Estimated by a model fitted to DFT

Within ML-r2SCAN+rVV10, a monoclinic CuAl(001)/hexagonal NiSb(101̄1) stack is found to have a W_sep of 3.3 J/m2.
a rhombohedral PtCoO₂(0001)/cubic InTe(111) stack was studied in ML-r2SCAN+rVV10, where its W_sep equals 3.1 J/m2.
an orthorhombic ZrSi₂(021)/orthorhombic IrSi(011) stack was studied in ML-r2SCAN+rVV10, where its W_sep equals 2.6 J/m2.
Within ML-r2SCAN+rVV10, I4/mcm Ir3Si(110) on Cmcm Ta3N5(001) (remark: this method failed a lab check: work of separation) is found to have a W_sep of 3.1 J/m2.
a tetragonal CoGa₃(111)/cubic TiRe(111) stack was studied in ML-r2SCAN+rVV10, where its W_sep equals 4.4 J/m2.
Within ML-r2SCAN+rVV10, a rhombohedral GaF₃(011̄2)/SiO₂(001) [P4₁2₁2] stack is found to have a W_sep of 2.6 J/m2.
Within ML-r2SCAN+rVV10, Pa-3 CuS2(100) on Cmcm YGe3(021) is found to have a W_sep of 1.1 J/m2.
a tetragonal MnPt(110)/SiO₂(100) [I4̄2d] stack was studied in ML-r2SCAN+rVV10 (remark: this method failed a lab check: work of separation), where its W_sep equals 1.9 J/m2.
a hexagonal ZrTe(101̄1)/cubic Ni₃Si(100) stack was studied in ML-r2SCAN+rVV10, where its W_sep equals 3.6 J/m2.
a hexagonal Li₃As(0001)/orthorhombic CdP₂(100) stack was studied in ML-r2SCAN+rVV10, where its W_sep equals 0.9 J/m2.
a tetragonal MoO₂(100)/cubic Li₂Se(111) stack was studied in ML-r2SCAN+rVV10 (remark: this method failed a lab check: work of separation), where its W_sep equals 0.5 J/m2.
a monoclinic Cu₆Sn₅(100)/cubic Na(110) stack was studied in ML-r2SCAN+rVV10, where its W_sep equals 1.2 J/m2.
Within ML-r2SCAN+rVV10, a cubic ScSe(100)/cubic HgF₂(110) stack (remark: this method failed a lab check: work of separation) is found to have a W_sep of 4.3 J/m2.
a tetragonal Zr₃Te(100)/cubic Co₂MnSi(110) stack was studied in ML-r2SCAN+rVV10, where its W_sep equals 3.2 J/m2.
a cubic Co(111)/cubic NiO(100) stack was studied in ML-r2SCAN+rVV10 (remark: this method failed a lab check: work of separation), where its W_sep equals 1.2 J/m2.
Pnma GeS(001) on Fd-3m Ca2Ta2O7(100) was studied in ML-r2SCAN+rVV10, where its W_sep equals 0.8 J/m2.
a cubic Mo(110)/tetragonal Zr₃GeO₈(001) stack was studied in ML-r2SCAN+rVV10 (remark: this method failed a lab check: work of separation), where its W_sep equals 2.4 J/m2.
a tetragonal Zr₅Te₄(110)/orthorhombic Ag₃Sn(001) stack was studied in ML-r2SCAN+rVV10, where its W_sep equals 1.1 J/m2.
Within ML-r2SCAN+rVV10, an orthorhombic Pd₇Se₄(010)/orthorhombic Cu₃Sn(001) stack is found to have a W_sep of 2.1 J/m2.
an orthorhombic ZrSi₂(010)/tetragonal CaWO₄(001) stack was studied in ML-r2SCAN+rVV10 (remark: this method failed a lab check: work of separation), where its W_sep equals 1.8 J/m2.
Pm-3m CuAu3(100) on P4/nmm BaHfN2(001) was studied in ML-r2SCAN+rVV10 (remark: this method failed a lab check: work of separation), where its W_sep equals 1.6 J/m2.
Pm-3m PdCu3(100) on Fm-3m SrO(100) was studied in ML-r2SCAN+rVV10 (remark: this method failed a lab check: work of separation), where its W_sep equals 1.1 J/m2.
Fm-3m SnF3(110) on P21/m ZrS3(001) was studied in ML-r2SCAN+rVV10, where its W_sep equals 0.1 J/m2.
Ta(110) on O-ended PdCoO2(0001) (delafossite structure) was studied in ML-r2SCAN+rVV10 (remark: this method has passed no lab check, and failed one on pairs that react), where its W_sep equals 5.4 J/m2.
Within ML-r2SCAN+rVV10, a rhombohedral PtCoO₂(0001)/orthorhombic Zr₂Se(010) stack is found to have a W_sep of 5.7 J/m2.
Within ML-r2SCAN+rVV10, a trigonal Ag₂F(101̄0)/cubic YAg(110) stack is found to have a W_sep of 3.2 J/m2.
Within ML-r2SCAN+rVV10, a hexagonal Ti₂GaN(0001)/orthorhombic BaCu₂S₂(101) stack (remark: this method failed a lab check: work of separation) is found to have a W_sep of 3.1 J/m2.
Pb(001) deposited on Li₂O(111) was studied in ML-r2SCAN+rVV10 (remark: this method failed a lab check: a work of adhesion's change between two substrates), where its W_sep equals 0.3 J/m2.
Within ML-r2SCAN+rVV10, Cmc21 Si2N2O(010) on P-3m1 Ho2O2Se(0001) is found to have a W_sep of 2.2 J/m2.
a tetragonal TaMoN(001)/orthorhombic TaNi₃(001) stack was studied in ML-r2SCAN+rVV10, where its W_sep equals 2.6 J/m2.
Within ML-r2SCAN+rVV10, Fddd TiGe2(001) on Cmcm YGe(010) is found to have a W_sep of 2.3 J/m2.
P63/mmc Os(10-10) on Fm-3m Li2S(110) was studied in ML-r2SCAN+rVV10 (remark: this method failed a lab check: work of separation), where its W_sep equals 1.4 J/m2.